# A fitted model's guesses

[ML-DFT (r2SCAN)] Pb2V2O7 (lead(II) pyrovanadate) in Fdd2, neutral missing O atom, oxygen-rich environment: defect formation energy = 4.01 eV
[ML-r2SCAN+U] Mo4Cr6Ca3P12O52 in P-1 (remark: without LO-TO splitting): highest phonon wavenumber at q = 0 (without LO–TO splitting) = 1215 cm^-1
[ML-DFT (r2SCAN)] BeCo/4H-SiC(000-1): interfacial energy = 1.13 J/m2
[ML-r2SCAN+rVV10] Fd-3m YRh2(110) on P42/mnm RuO2(100) (remark: this method failed a lab check): work of interfacial separation = 3.85 J/m2
[ML-hybrid DFT (HSE06)] P16H7SnN9 in P-1: predicted E_gap = 2.60 eV
[ML-hybrid DFT (HSE06)] ZrCoNa2S4 in Pc, (010) face, from the bulk band edges: ionization potential (IP) = 5.85 eV
[ML-DFT (r2SCAN)] HgNaAs in Pnma, (001) face: surface energy σ = 0.32 J/m2
[ML-r2SCAN+rVV10] TiGe in Pnma: bulk modulus = 138 GPa
[ML-r2SCAN+rVV10] NpAg2K2Se4 in C2/m: bulk modulus = 34.4 GPa
[ML-DFT (r2SCAN)] W2LaAs5 in P21/m: modulus of rigidity (G) = 67 GPa
[ML-DFT (r2SCAN)] Y2GeO5 (yttrium oxyorthogermanate) in C2/c, neutral missing Ge atom, germanium-rich environment: defect formation energy = 9.61 eV
[ML-DFT (r2SCAN)] SnK2Si3O9 in R3: effective mass of a hole (m*_h) = 9.5 m_0
[ML-DFT (r2SCAN)] TiFe6Si in I4/m, (121) face: work function Φ = 4.61 eV
[ML-r2SCAN+rVV10] cubic YNiBi(100)/orthorhombic TaVO5(010) junction (remark: this method failed a lab check): work of interfacial separation = 1.38 J/m2
[ML-r2SCAN+rVV10] TiO2-Al2O3-La2O3 glass (27 mol% Al2O3 and 14.9 mol% La2O3, balance TiO2) (remark: a learned potential made the glass): density = 4.32 g/cc
[ML-DFT (r2SCAN)] Pd2GaSb2 in I4/mmm: bulk modulus = 92 GPa
[ML-r2SCAN with HSE06's shift] amorphous Ir81Ga19 oxide (remark: a learned potential made the glass; this method failed a lab check): predicted band gap energy by the Tauc method = 3.64 eV
[ML-hybrid DFT (HSE06)] BiZn2 in I4/mmm: predicted E_gap = 0.00 eV
[ML-DFT (r2SCAN)] Tl4BaTe3 in I4/mcm, (310) surface: surface energy σ = 0.25 J/m2
[ML-DFT (r2SCAN)] Ho3Fe2Ge4 in C2/m: ρ(300 K) = 100 μΩ·cm
[ML-r2SCAN+rVV10 with HSE06 band edges] Re(0001) on Sb2O3(100) (valentinite structure): φ_Bn = 1.18 eV
[ML-DFT (r2SCAN)] CuScZr in I4mm: modulus of rigidity (G) = 43.2 GPa
[ML-r2SCAN+rVV10] Bi4Ag3Y3 in I-43d, (100) face: surface energy σ = 1.02 J/m2
[ML-hybrid DFT (HSE06)] AlU3Cs2SeS8 in P1, missing U atom (remark: further charges may be stable): charge-state transition level (0/-) referenced to the VBM = 0.75 eV
[ML-DFT (r2SCAN)] amorphous Al33Sn33W17Mg17 oxide (remark: a learned potential made the glass): static relative permittivity = 11.8
[ML-HSE06 + spin-orbit coupling] Al0.4375Ga0.5625As0.6875P0.3125/Al0.5Ga0.5As0.875P0.125 heterojunction on Ge(001) (remark: this method failed a lab check): CBO (Al0.5Ga0.5As0.875P0.125 − Al0.4375Ga0.5625As0.6875P0.3125) = 0.07 eV
[ML-hybrid DFT (HSE06)] Cu3BiSe3 in R-3: predicted E_gap = 1.18 eV
[an ML model of a dielectric-dependent hybrid + spin-orbit coupling] β-Al1.25In0.5Ga0.25O3/β-Ga0.5Al1.5O3 heterojunction on β-Al0.5In0.25Ga1.25O3(010) (remark: this method failed a lab check): CBO (β-Al1.5Ga0.5O3 − β-Al1.25In0.5Ga0.25O3) = 1.02 eV
[ML-r2SCAN+rVV10] double-layer ThTe2 (remark: this method failed a lab check): interlayer separation energy = 0.255 J/m2
[ML-DFT (r2SCAN)] Ti (titanium) in P6/mmm, Cu as a dilute alloying solute: dissolution energy from the elemental solute = 0.43 eV
[ML-DFT (r2SCAN)] Hf2Sc2O7 in C2/m, (111) face, from the bulk band edges: ionization potential (IP) = 6.77 eV
[ML-r2SCAN+rVV10] monolayer GaSe on Td-WTe2: unrelaxed W_sep = 0.23 J/m2